A machine-learned model estimated all of the following values to approximate the stated functional; they are not calculations or measurements. Some random noise has been added.

In ML-estimated HSE06, the binding energy associated with a single H interstitial paired with an extra Hf atom between lattice sites at nearest-neighbour distance in Al2O3 (R-3c) (remark: all defects neutral) is about 2.96 eV.
Method: ML-estimated r2SCAN; property: relaxed separation energy per unit area; structure: Pb(001) deposited over 5.0 H atoms per square nanometre on molybdenum disilicide-type WSi2(110) (remark: not checked against measurements); value: about 0.70 J/m².
Density functional theory with ML-estimated HSE06 puts the pair binding energy (neutral charge states, negative if unbound) for cuprite Cu2O with the O interstitial sitting right next to P substituting for O at 0.5 eV.
For the dopant segregation energy (best interface site relative to the semiconductor interior, negative if the interface is preferred) of the CuAl2 (relaxed from COD 9012196)/Si(001) interface with an interstitial Zr atom (remark: an idealized interface), ML-estimated r2SCAN yields -2.73 eV.
Note on ZrCu5 on Si(111) with a single Cr interstitial at the interface (remark: an idealized interface): interfacial dopant segregation energy with ML-estimated r2SCAN is about -1.57 eV.
Our ML-estimated HSE06 estimate of the neutral-state binding energy for an extra Fe atom between lattice sites paired with Li occupying one Cd site at nearest-neighbour distance in zinc-blende CdTe is about 1.9 eV.
The predicted energy of segregation (dopant at the optimal interface site minus dopant in the semiconductor) for an interface between C49-TiSi2 and SiGe(110) containing one Ta atom in an interstitial position (remark: an idealized interface), using ML-estimated r2SCAN, is -2.6 eV.
System: Hf-ended HfB2(0001) (aluminium diboride structure) covered first with a sheet density of 3.4e14 F atoms per cm² and then with Al(111) (remark: this method has passed no lab check, and failed one on pairs that react); functional: ML-estimated r2SCAN+rVV10; relaxed work of separation: about 2.0 J/m2.
Result for the 1NN complex of a single H atom replacing P with one F atom in place of a host P atom in zinc-blende GaP, ML-estimated HSE06 level, pair dissociation energy (energy needed to split the neutral pair into isolated neutral defects): 1.92 eV.
The table lists the ML-estimated r2SCAN+rVV10 relaxed separation energy per unit area for the Ta(110)/TiN(001) (rock salt structure) stack with an amount of O equivalent to 0.42 ML between the layers (remark: this method has passed no lab check, and failed one on pairs that react) as about 1.81 J/m2.
ML-estimated HSE06 | a pair of adjacent defects in La2O3 (P-3m1) comprising Br on the O sublattice and the Re-on-La substitution | pair binding strength (energy by which the neutral pair lies below its separate neutral constituents) | 1.2 eV
The short answer is that the ML-estimated r2SCAN+rVV10 relaxed separation work (lower of the values for leaving the impurity on the film or on the substrate) for the W(110)/quartz-type SiO2(0001) boundary decorated with 0.18 ML of Si (remark: this method failed a lab check: a work of adhesion's change between two substrates) is 0.2 J/m2.
Applied to the VGe2/Si(001) interface with substitutional Ga on the Si site (remark: an idealized interface), ML-estimated r2SCAN gives the best-site segregation energy (interface minus semiconductor interior) as -1.3 eV.
Applied to the P-on-Te substitution in the first coordination shell of an extra Au atom on the monolayer in monolayer MoTe2, ML-estimated HSE06 gives the binding energy (cost of moving the two defects far apart, all species neutral) as 1.5 eV.
The interfacial dopant segregation energy obtained with ML-estimated r2SCAN for an interface between ScGe and Ge(001) containing N occupying one Ge site (remark: an idealized interface) is -3.6 eV.
For the pair binding energy (energy of the isolated neutral defects minus that of the neutral pair) for Sb on the Ge sublattice in the first coordination shell of the vanadium interstitial in SiGe, ordered as zinc blende (the real alloy is random), the ML-estimated HSE06 value is 0.5 eV.
The ML-estimated HSE06 prediction for the defect binding energy (pair and separate parts all uncharged, positive means bound) of a pair of adjacent defects in SiGe comprising Br substituting for Ge and one P atom in place of a host Si atom is about 1.76 eV.
Method: ML-estimated r2SCAN+rVV10; property: impurity-modified work of separation; structure: a layer of Cu(001) on a substrate of V2O5(001) (shcherbinaite structure) with H at an areal density of 9.8 nm^-2 sandwiched between them (remark: this method failed a lab check: a work of adhesion's change between two substrates); value: 0.93 J/m².
